melt-quenched amorphous Si0.28Sb0.27Se0.45 / ML-r2SCAN with HSE06's shift (remark: a learned potential made the glass; this method failed a lab check) / estimated Tauc gap 1.14 eV
amorphous Hf92Si8 oxynitride with 50% N / ML-r2SCAN with HSE06's shift (remark: a learned potential made the glass; this method failed a lab check) / estimated Tauc gap 3.31 eV
amorphous In47Sb26Sn21Sr6 oxide / ML-r2SCAN with HSE06's shift (remark: a learned potential made the glass; this method failed a lab check) / estimated Tauc gap 2.41 eV
melt-quenched amorphous Si0.46Sr0.4Ga0.08K0.06O1.47 / ML-r2SCAN with HSE06's shift (remark: a learned potential made the glass; this method failed a lab check) / estimated Tauc gap 5.53 eV
amorphous Se oxynitride with 39% N / ML-r2SCAN with HSE06's shift (remark: a learned potential made the glass; this method failed a lab check) / estimated Tauc gap 3.07 eV
melt-quenched amorphous Ta0.86Zr0.1W0.04O2.47 / ML-r2SCAN with HSE06's shift (remark: a learned potential made the glass; this method failed a lab check) / estimated Tauc gap 4.53 eV
amorphous Ga82Ge18 oxide / ML-r2SCAN with HSE06's shift (remark: a learned potential made the glass; this method failed a lab check) / estimated Tauc gap 3.44 eV
melt-quenched amorphous Hf0.49La0.41Al0.1O1.745 / ML-r2SCAN with HSE06's shift (remark: a learned potential made the glass; this method failed a lab check) / estimated Tauc gap 5.50 eV
amorphous Al90Ti10 oxynitride with 35% N / ML-r2SCAN with HSE06's shift (remark: a learned potential made the glass; this method failed a lab check) / estimated Tauc gap 3.69 eV
melt-quenched amorphous SiLaBOxNy (Si:La:B = 48:32:20, O:N = 61:39) / ML-r2SCAN with HSE06's shift (remark: a learned potential made the glass; this method failed a lab check) / estimated Tauc gap 4.54 eV
melt-quenched amorphous Al0.46Nb0.23Sr0.17Mg0.14O1.575 / ML-r2SCAN with HSE06's shift (remark: a learned potential made the glass; this method failed a lab check) / estimated Tauc gap 4.75 eV
melt-quenched amorphous Si0.47Te0.3Al0.23O1.885 / ML-r2SCAN with HSE06's shift (remark: a learned potential made the glass; this method failed a lab check) / estimated Tauc gap 4.19 eV
melt-quenched amorphous SiCaMgAlOxNy (Si:Ca:Mg:Al = 38:22:21:19, O:N = 82:18) / ML-r2SCAN with HSE06's shift (remark: a learned potential made the glass; this method failed a lab check) / estimated Tauc gap 5.19 eV
melt-quenched amorphous Zr0.57Ta0.43O2.215 / ML-r2SCAN with HSE06's shift (remark: a learned potential made the glass; this method failed a lab check) / estimated Tauc gap 4.81 eV
melt-quenched amorphous Si0.82P0.12Ga0.06O2.03 / ML-r2SCAN with HSE06's shift (remark: a learned potential made the glass; this method failed a lab check) / estimated Tauc gap 6.90 eV
melt-quenched amorphous Sr0.53Ti0.47O1.47 / ML-r2SCAN with HSE06's shift (remark: a learned potential made the glass; this method failed a lab check) / estimated Tauc gap 4.72 eV